Machine-learning estimates, not calculations

## 4H-SiC (P63mc), 1NN complex of N at an interstitial site with La on the Si sublattice
surrogate HSE06 results
remark: shallow levels aren't counted
position of the +1/0 level above the VBM: 0.81 eV